amorphous Ge87Al8La5 oxide by ML-DFT-r2SCAN (remark: a learned potential made the glass) -> static dielectric constant 6.94
non-crystalline SnO2–In2O3–Ga2O3 (63.9 mol% SnO2, 23.8 mol% In2O3, 12.2 mol% Ga2O3) by ML-DFT-r2SCAN (remark: a learned potential made the glass) -> static dielectric constant 14.8
amorphous La50Zr41Ge9 oxide by ML-DFT-r2SCAN (remark: a learned potential made the glass) -> static dielectric constant 23.1
non-crystalline Bi28Sb31Te31S10 (at.%) by ML-DFT-r2SCAN (remark: a learned potential made the glass) -> static dielectric constant 41.8
non-crystalline Si0.63La0.25B0.08Al0.04O0.89N0.62 by ML-DFT-r2SCAN (remark: a learned potential made the glass) -> static dielectric constant 11.4
non-crystalline (Al2O3)0.515(CaO)0.485 by ML-DFT-r2SCAN (remark: a learned potential made the glass) -> static dielectric constant 9.6
non-crystalline Si0.8B0.2O1.29N0.41 by ML-DFT-r2SCAN (remark: a learned potential made the glass) -> static dielectric constant 4.50
non-crystalline P0.46Ti0.37Al0.17O1.96N0.12 by ML-DFT-r2SCAN (remark: a learned potential made the glass) -> static dielectric constant 10.0